Surrogate-model predictions

P63/mmc Mg(0001) on P21212 Pd7Se4(010) was studied in surrogate r²SCAN+rVV10, where its work of separation equals 2.54 J m-2.

Rh (100) deposited on BiOBr (001) was studied in surrogate r²SCAN+rVV10 (remark: this method failed a lab check: work of separation), where its work of separation equals 0.88 J m-2.